# Output of a DFT surrogate (not calculations)

Compound & Symmetry & Functional & Remark & Result \\
\hline
GaN (101̄0) (wurtzite type)–CuAu (101) interface & - & ML-r²SCAN+rVV10 & this method failed a lab check & work of separation 1.7 J/m² \\
CaGe₂MgO₆ & Pc & ML-r²SCAN+U & without LO-TO splitting & highest zone-center phonon 853 cm-1 \\